Surrogate-model predictions

Formula & Symmetry & Case & Theory & Remark & Result \\
\hline
3C-SiC & - & vacancy-assisted diffusion of substitutional Bi on Si sites, charge state +1 & surrogate HSE06 & - & migration barrier 7.03 eV \\
bixbyite In2O3 & Ia-3 & Be on In's site next to Be on In's site & surrogate HSE06 & shallow levels aren't counted & E(1+/0) - E_VBM 1.02 eV \\
rutile GeO₂ & - & Ca(Ge)-Clᵢ pair & ML-HSE06 & - & association energy ((Ca(Ge)–Clᵢ)••• formed from Ca(Ge)• + Clᵢ••, positive if bound) 1.07 eV \\
rock-salt MgO & - & F(O)-Nb(Mg) pair & ML-estimated HSE06 & - & association energy ((F(O)–Nb(Mg))× formed from F(O)• + Nb(Mg)× + e⁻, positive if bound) 0.64 eV \\
beta-Si3N4 & P63/m & Mn on Si's site next to P on N's site & ML-predicted HSE06 & - & association energy ((Mn(Si)–P(N))••• formed from Mn(Si)• + P(N)••, positive if bound) 1.03 eV \\
hexagonal La₂O₃ & P3̄m1, no. 164 & P(La)-Si(La) pair & ML-HSE06 & - & association energy (neutral pair from neutral constituents, positive if bound) 0.88 eV \\
sinoite (Si₂N₂O) & - & Ge(Si)-V(N) pair & ML-estimated HSE06 & shallow levels aren't counted & E(2-/3-) - E_VBM 6.05 eV \\
rhombohedral LaAlO3 & R-3c & Sb on Al's site next to Sb on La's site & estimated HSE06 & - & association energy ((Sb(Al)–Sb(La))′′ formed from Sb(Al)× + Sb(La)′′, positive if bound) 0.6 eV \\
wurtzite GaN & P6₃mc, no. 186 & Cᵢ-Nᵢ pair & ML-predicted HSE06 & shallow levels aren't counted & E_CBM - E(1+/0) 0.63 eV \\
diamond cubic Si & Fd3̄m, no. 227 & Ga(Si)-Nᵢ pair & ML-estimated HSE06 & - & association energy (n-type limit, EF = Ec, positive if bound) 0 eV \\
zinc-blende Si₀.₅Ge₀.₅ & F4̄3m, no. 216 & Sn(Ge)-Oᵢ pair, compositionally ordered alloy & surrogate HSE06 & - & association energy (p-type limit, EF = Ev, positive if bound) 0.02 eV \\
C-type Y₂O₃ & - & In(Y)-Si(O) pair & ML-HSE06 & - & association energy ((In(Y)–Si(O))′ formed from In(Y)× + Si(O)′, positive if bound) 1.12 eV \\
wurtzite ZnO & P63mc & Hf on Zn's site next to Mo on Zn's site & estimated HSE06 & - & association energy ((Hf(Zn)–Mo(Zn))•• formed from Hf(Zn)•• + Mo(Zn)• + e⁻, positive if bound) -0.19 eV \\
zinc-blende InP & - & Ga(In)-Ga(In) pair & ML-estimated HSE06 & - & association energy ((Ga(In)–Ga(In))× formed from Ga(In)× + Ga(In)×, positive if bound) -0.06 eV \\
ZrO2 & P42/nmc & S migration by the vacancy mechanism, tetragonal, on O's site, paired with a vacancy of O, charge +2 & ML-r²SCAN & - & migration barrier 1.58 eV \\
ferroelectric orthorhombic HfO₂ & - & B(Hf)-Si(Hf) pair & ML-HSE06 & - & association energy ((B(Hf)–Si(Hf))× formed from B(Hf)× + Si(Hf)×, positive if bound) 0.98 eV \\
fluorite-type NiSi₂ & - & vacancy-assisted diffusion of substitutional Ge on Ni sites & ML-predicted r²SCAN & - & migration barrier 3.35 eV \\
beta-Ga₂O₃ & - & N(O)-Na(Ga) pair & surrogate HSE06 & shallow levels aren't counted & E(2-/3-) - E_VBM 3.62 eV \\
wurtzite AlN & - & C(N)-Liᵢ pair & surrogate HSE06 & - & association energy (neutral pair from neutral constituents, positive if bound) 4.9 eV \\
alpha-Al₂O₃ & - & Zn(Al)-Coᵢ pair & surrogate HSE06 & shallow levels aren't counted & E(1-/2-) - E_VBM 7.51 eV \\
zinc-blende GaAs & F4̄3m, no. 216 & Re(Ga)-Zn(Ga) pair & ML-predicted HSE06 & shallow levels aren't counted & E(1+/0) - E_VBM 0.49 eV \\
α-quartz SiO₂ & P3₂21, no. 154 & Mg(Si)-Te(O) pair & ML-estimated HSE06 & - & association energy ((Mg(Si)–Te(O))′ formed from Mg(Si)′ + Te(O)×, positive if bound) 2.87 eV \\
zinc-blende ZnTe & - & Sn hopping between interstitial positions, charge state +4 & ML-HSE06 & - & migration barrier 1.45 eV \\
diamond-cubic Ge & - & As(Ge)-Kᵢ pair & ML-predicted HSE06 & - & association energy (EF = Ev + Eg/2, positive if bound) -0.27 eV \\
zircon-type ZrSiO₄ & - & Al hopping between interstitial positions, charge state +1 & ML-estimated r²SCAN & - & migration barrier 1.18 eV \\
CdTe & F-43m & B migration by the interstitial mechanism, zinc-blende, charge -1 & ML-HSE06 & - & migration barrier 0.9 eV \\
monoclinic ordered Hf₀.₅Zr₀.₅O₂ & Pc, no. 7 & Al(Hf)-Li(Hf) pair, compositionally ordered alloy & ML-estimated HSE06 & - & association energy (neutral pair from neutral constituents, positive if bound) 1.44 eV \\
hexagonal BN & - & Ti(B)-Fᵢ pair & estimated HSE06 & shallow levels aren't counted & E_CBM - E(1-/2-) 0.11 eV \\
HfSiO4 & I41/amd & Na on Hf's site next to a vacancy of O & surrogate HSE06 & - & association energy (neutral pair from neutral constituents, positive if bound) 6.52 eV \\
fcc Cu & - & vacancy-assisted diffusion of substitutional B on Cu sites & ML-estimated r²SCAN & - & migration barrier 0.91 eV \\
bixbyite Sc₂O₃ & - & N(O)-Ta(Sc) pair & ML-HSE06 & - & association energy ((N(O)–Ta(Sc))••• formed from N(O)• + Ta(Sc)••, positive if bound) -0.36 eV \\